Estimates, from a fitted model

# ML-estimated melting temperature [K]; ML-estimated Debye temperature [K]; ML-estimated atomic volume [Å³ per atom]; ML-estimated thermal conductivity [W/(m K)]
TeO | 919, 221, 18.92, 4.3
Ta2Ag3BiS5 | 1265, 189, 20.7, 0.50
H2Mn | 1032, 528, 7.64, 13
SbS | 866, 202, 25.5, 1.4
RbHgBr3 | 611, 127, 34.9, 0.38
Ba2NF (Fd-3m) | 1456, 217, 23.1, 1.0
Cr3Sn7 | 898, 241, 20.3, 6.3
Li10Tl4Mo3 | 825, 215, 18.86, 13
Na2In2SnSe6 | 886, 158, 29.4, 1.0
LuPt | 2404, 207, 20.1, 40
GdO3 | 1661, 358, 12.38, 2.7
HfNiAu | 1845, 284, 16.12, 19
Ca2Si0.2566C2.3094 (I-43d) | 1646, 459, 16.79, 4.6
Ca6Mn4AgO16 | 1606, 487, 12.21, 2.2
CoTe | 1293, 266, 17.90, 15
LiGa3I10 | 531, 119, 39.3, 0.61